# Machine-learning estimates for materials that may not exist (not calculations)

Within ML-r²SCAN, a La3Co2Sn3(10-1) slab in C2/m, no. 12 is found to have a surface energy σ of 0.80 J/m^2.

Within ML-r²SCAN+rVV10, a LiYI4(100) slab in P2/c, no. 13 is found to have a surface energy σ of 0.14 J/m^2.